1. Sr2ZnBiP in #11, silicon atom occupying a phosphorus lattice site: ML-HSE06 hybrid DFT (remark: further charges may be stable) charge-state transition level (-/0) referenced to the VBM 0.15 eV